Compound  Method  Remark  Average coordination number
Ge–Te–Se glass (6 at.% Ge, 6 at.% Te and 88 at.% Se)  ML-r2SCAN+rVV10  a learned potential made the glass  2.1
W–Ge glass (94 at.% W and 6 at.% Ge)  ML-r2SCAN+rVV10  a learned potential made the glass  12.7
amorphous Fe40Co40B20  ML-r²SCAN  a learned potential made the glass  12.3
Ge–Si–Se glass (16 at.% Ge, 40 at.% Si and 44 at.% Se)  ML-r2SCAN+rVV10  a learned potential made the glass  3.1
InCoMo glass (atomic ratio In:Co:Mo = 50:30:20, 2.251 g/cm3)  ML-r2SCAN+rVV10  a learned potential made the glass; the potential biases the coordination  7.6
amorphous Co43Fe23Y24P10  ML-r²SCAN  a learned potential made the glass  11.7
Sn–Sb–Te–Se glass (5 at.% Sn, 34 at.% Sb, 13 at.% Te and 48 at.% Se)  ML-r2SCAN+rVV10  a learned potential made the glass  2.6
Co–Si–B glass (76 at.% Co, 6 at.% Si and 18 at.% B)  ML-r²SCAN  a learned potential made the glass  12.1
amorphous Si54C25H12O9 at 2.292 g/cm³  ML-r2SCAN+rVV10  a learned potential made the glass; the potential biases the coordination  3.7
Ni–W glass (63 at.% Ni and 37 at.% W, 1.944 g/cm3)  ML-r2SCAN+rVV10  a learned potential made the glass; the potential biases the coordination  9.5
Fe–Nb–B glass (64 at.% Fe, 22 at.% Nb and 14 at.% B)  ML-r²SCAN  a learned potential made the glass  12.2
SiCN glass (atomic ratio Si:C:N = 56:34:10, 2.042 g/cm3)  ML-r2SCAN+rVV10  a learned potential made the glass; the potential biases the coordination  3.6
amorphous Ge60S27Se13  ML-r2SCAN+rVV10  a learned potential made the glass  3.2
Si₀.₆₉₅B₀.₃₀₅:H glass (5 at.% H, 1.914 g/cm3)  ML-r2SCAN+rVV10  a learned potential made the glass; the potential biases the coordination  4.3
C:H glass (66 at.% H, 1.579 g/cm3)  ML-r2SCAN+rVV10  a learned potential made the glass; the potential biases the coordination  4.0
amorphous B60Ta25Ni15  ML-r²SCAN  a learned potential made the glass  10.3
Ge–Si–Sb–Te glass (21 at.% Ge, 4 at.% Si, 25 at.% Sb and 50 at.% Te)  ML-r2SCAN+rVV10  a learned potential made the glass  2.8
Cu–Mo glass (69 at.% Cu and 31 at.% Mo)  ML-r²SCAN  a learned potential made the glass  12.4
Ca–In–Sb glass (35 at.% Ca, 18 at.% In and 47 at.% Sb)  ML-r2SCAN+rVV10  a learned potential made the glass  6.3
Co–W–Si glass (63 at.% Co, 17 at.% W and 20 at.% Si)  ML-r²SCAN  a learned potential made the glass  12.3
amorphous Fe65Zn22P13  ML-r²SCAN  a learned potential made the glass  12.1
amorphous Sb38S54Se8  ML-r2SCAN+rVV10  a learned potential made the glass  2.5
Hf–Sb–S glass (28 at.% Hf, 13 at.% Sb and 59 at.% S)  ML-r2SCAN+rVV10  a learned potential made the glass  4.6
Ni–Fe–B glass (69 at.% Ni, 24 at.% Fe and 7 at.% B)  ML-r²SCAN  a learned potential made the glass  12.3
Co–Ti–B glass (73 at.% Co, 10 at.% Ti and 17 at.% B)  ML-r²SCAN  a learned potential made the glass  12.3
amorphous Ni45Ta37B18  ML-r²SCAN  a learned potential made the glass  11.9
Fe–W–B glass (54 at.% Fe, 33 at.% W and 13 at.% B)  ML-r²SCAN  a learned potential made the glass  12.3
Mo–Fe glass (78 at.% Mo and 22 at.% Fe)  ML-r²SCAN  a learned potential made the glass  12.9
amorphous C38B40Si22 at 2.100 g/cm³  ML-r2SCAN+rVV10  a learned potential made the glass; the potential biases the coordination  3.7
Ge–Sb–Te glass (11 at.% Ge, 14 at.% Sb and 75 at.% Te)  ML-r2SCAN+rVV10  a learned potential made the glass  2.5
amorphous Si76H24 at 1.916 g/cm³  ML-r2SCAN+rVV10  a learned potential made the glass; the potential biases the coordination  4.0
Zr–Ni–Si glass (79 at.% Zr, 4 at.% Ni and 17 at.% Si)  ML-r²SCAN  a learned potential made the glass  12.2